Learned estimates of DFT results for real and hypothetical materials (not first-principles results).

B1 S1 Se1 in C2, #5 | ML-r²SCAN+rVV10 | electron effective mass 0.78 m_0
Ag1 Ca1 Nb1 O4 in Pnma, #62, Ni incorporated on the Ca sublattice (Ni_Ca) | ML-DD-RSH-CAM (remark: further charges may be stable) | (0/+) CTL above the VBM 0.96 eV